Machine-learning estimates, not calculations

ZrO2 (P2_1/c), diffusion of interstitial rhenium, monoclinic, q = +3 | ML-DFT-r2SCAN | migration barrier: 2.87 eV
ZrSiO4 (I4_1/amd), diffusion of interstitial sulfur, zircon-type, q = -2 | ML-estimated DFT-HSE06 | migration barrier: 0.38 eV
SiC (F-43m), diffusion of interstitial fluorine, 3C, q = +1 | ML-DFT-r2SCAN | migration barrier: 2.24 eV
CoSi2 (Fm-3m), vacancy-mediated cadmium diffusion on the silicon sublattice, fluorite-type | surrogate DFT-r2SCAN | migration barrier: 1.97 eV